# Machine-learning estimates (not first-principles results)

| Compound | Space group | Method | Electron effective mass m* [m_e] |
|---|---|---|---|
| C4H10Cl2NOP | #14 | ML-r2SCAN+rVV10 | 4.1 |
| (C6H8N2)(C6Br2Cl4) | #2 | ML-r2SCAN+rVV10 | 4.4 |
| AgV3O12Se2 | #173 | ML-DFT (r2SCAN) | 10.5 |
| UAg2OS3 | #2 | ML-r2SCAN+rVV10 | 11.4 |